Estimates, from a fitted model

compound | ML-estimated forbidden gap [electron-volts]
BaF3Na: 10.1
KY0.9Bi0.1S2: 3.2
Bi4Mn3Sm2Te12: 0.19
O6PdSr2Ti: 1.6
HfP2RbS7: 2.7
AlO9SbSc4: 4.3
KGeCl3: 3.9
In0.05Al0.95N (Fm-3m, No. 225): 5.7
BCeSe3: 1.9
Y0.3La0.7SeBO2: 3.2
Br6Cs2GePb: 2.0
Al2P0.03Se2.97: 3.1
Cl4KNbO: 2.9
CoOSeSr: 1.5
GaSb0.78Bi0.22: 0.30
BiO8P2Y: 4.5
La3H0.06Cl0.94O4: 5.2
Sr2AsPS6: 2.9
La0.98B0.02In3Se6: 1.2
SrYb6Si7O24: 4.2
Al2Ba2O5: 5.4
Ge4.008As2.8032P0.1168: 0.9
ErMg0.7Mn0.3O3: 2.2
V0.5Zr0.89N0.11O1.5: 0.76